β-Al0.25In0.25Ga1.5O3/β-Al1.5Ga0.5O3 on β-Al0.75In0.25GaO3(001) by an ML model of a dielectric-dependent hybrid + SOC (remark: this method failed a lab check) -> hole barrier from the first layer into the second 0.30 eV
ErLiTe2 (P-421m) by ML-r²SCAN and r²SCAN+rVV10 -> electronic permittivity 7.57